{"formula": "SrLaCu2", "sg": "R3m", "xc": "ML-r²SCAN+rVV10", "formation energy [eV per atom]": -0.07}
{"formula": "tetragonal HfO2(100)/tetragonal SnO2(100)", "xc": "ML-r²SCAN+rVV10", "remark": "this method failed a lab check", "work of separation [J/m²]": 1.49}
{"formula": "amorphous Y68Nb29Ti3 oxide", "xc": "ML-r²SCAN+rVV10", "remark": "a learned potential made the glass", "density [g/cm³]": 5.15}
{"formula": "fcc Ag(111)/tetragonal BaWO4(001)", "xc": "ML-r²SCAN+rVV10 with HSE06 band edges", "remark": "this method failed a lab check", "electron barrier [eV]": 1.88}